# A fitted model's guesses for possibly hypothetical materials (not first-principles results)

crystal, symmetry, theory, bulk modulus of elasticity [GPa]
Ir21Pd5Rh14, I4_1/amd, ML-r2SCAN, 314